* Ag2Pt8Ge (Imm2): ML-r²SCAN estimated band gap 0.00 eV
* ZrAgMoIrO7 (Fdd2): ML-r²SCAN formation enthalpy -1.90 eV/atom